a-Zn0.83Ga0.1Sn0.07O1.12 / ML-r²SCAN (remark: a learned potential made the glass) / static k value: 12.7
bilayer YCBr / ML-r2SCAN+rVV10 (remark: this method failed a lab check) / W_sep: 0.226 J m⁻²
Cd4 Ga4 P6 Rb1 Sb1 (space group No. 33) / ML-r2SCAN+rVV10 / mh*: 0.51 mₑ
Br6 Hg7 P4 (space group No. 14) / ML-HSE / predicted bandgap energy: 2.55 eV